formula	functional	remark	contact angle (CA) [deg]
Ag(111) on Nb2O5(100) (B-type pentoxide structure)	ML-r2SCAN+rVV10	this method failed a lab check	118
Cd(0001) on Al-ended Ti3AlC2(0001) (312 MAX structure)	ML-r2SCAN+rVV10	this method failed a lab check	0